Al3MgO (space group Pmmm), neutral V(Al), Al-rich / ML-r2SCAN / formation enthalpy: 0.37 eV
ZrCaO3 (space group Pm-3m), neutral V(O), O-rich / ML-r2SCAN / formation enthalpy: 6.28 eV
Sn2Ba5O9 (space group C2), neutral V(Ba), Ba-rich / ML-r²SCAN+rVV10 / formation enthalpy: 7.90 eV
K2Se2O7 (space group C2), neutral O vacancy, O-rich / ML-r2SCAN / formation enthalpy: 0.70 eV
SnGa2Pd5 (space group I4/mcm), neutral V(Ga), Ga-rich / ML-r2SCAN / formation enthalpy: 1.50 eV
Pb2Sn2FeZnSe6 (space group P-1), neutral V(Se), Se-rich / ML-r²SCAN+rVV10 / formation enthalpy: 2.42 eV
Fe7GaP8O32 (space group P1), neutral V(Ga), Ga-rich / ML-r²SCAN+U / formation enthalpy: 9.65 eV
FeTe3O7Br (space group P2_1/c), neutral V(Br), Br-rich / ML-r2SCAN / formation enthalpy: 2.38 eV
Mn2AgSr (space group Cmcm), neutral V(Sr), Sr-rich / ML-r2SCAN / formation enthalpy: 2.28 eV
Th6Nd3As2N (space group R3), neutral V(As), As-rich / ML-r2SCAN / formation enthalpy: 4.21 eV
Hg2MgTe3 (space group I-4m2), neutral V(Te), Te-rich / ML-r²SCAN+rVV10 / formation enthalpy: 1.78 eV
NbLuO4 (space group P2_1/c), neutral V(Nb), Nb-rich / ML-r2SCAN / formation enthalpy: 15.08 eV